Estimated by a model fitted to DFT

cubic AuZn(100) on a hexagonal carbon(0001) substrate by surrogate r2SCAN+rVV10 → work of separation 0.4 J/m^2
tetragonal NbRu(111) on an α-Ga(001) substrate by surrogate r2SCAN+rVV10 → work of separation 3.9 J/m^2